amorphous Ta61Ga33Y6 oxynitride with 33% N | ML-r²SCAN (remark: a learned potential made the glass) | estimated bandgap with tail states 2.7 eV
amorphous As81Mg19 oxide | ML-r²SCAN (remark: a learned potential made the glass) | estimated bandgap with tail states 3.2 eV
amorphous Ti0.61Al0.23Si0.16O1.885 | ML-r²SCAN (remark: a learned potential made the glass) | estimated bandgap with tail states 2.9 eV
amorphous Ti0.79Mg0.18Ge0.03O1.82 | ML-r²SCAN (remark: a learned potential made the glass) | estimated bandgap with tail states 2.8 eV
amorphous Ge55S36Te9 | ML-HSE (remark: a learned potential made the glass) | estimated bandgap without tail states 1.7 eV
amorphous Ge25As8Se67 | ML-r2SCAN+D3 (remark: a learned potential made the glass) | estimated bandgap without tail states 1.8 eV
amorphous La0.62Al0.23Si0.11Ti0.04O1.575 | ML-r²SCAN (remark: a learned potential made the glass) | estimated bandgap with tail states 4.0 eV
amorphous Ge10Sb25Se65 | ML-r2SCAN+D3 (remark: a learned potential made the glass) | estimated bandgap without tail states 1.6 eV
amorphous As81La19 oxynitride with 20% N | ML-r²SCAN (remark: a learned potential made the glass) | estimated bandgap with tail states 2.7 eV
amorphous Al36Ta29Se23Y12 oxide | ML-HSE (remark: a learned potential made the glass) | estimated bandgap with tail states 4.7 eV
amorphous Sb27Te73 | ML-r2SCAN+D3 (remark: a learned potential made the glass) | estimated bandgap without tail states 0.9 eV
amorphous As17S83 | ML-r2SCAN+D3 (remark: a learned potential made the glass) | estimated bandgap without tail states 2.3 eV
amorphous As47Ge16Se4Te33 | ML-r2SCAN+D3 (remark: a learned potential made the glass) | estimated bandgap without tail states 1.1 eV
amorphous SiTaTiOxNy (Si:Ta:Ti = 65:19:16, O:N = 85:15) | ML-HSE (remark: a learned potential made the glass) | estimated bandgap with tail states 3.5 eV
amorphous SiLaOxNy (Si:La = 71:29, O:N = 63:37) | ML-r²SCAN (remark: a learned potential made the glass) | estimated bandgap with tail states 3.3 eV
amorphous Sb25As27Se48 | ML-HSE (remark: a learned potential made the glass) | estimated bandgap without tail states 1.8 eV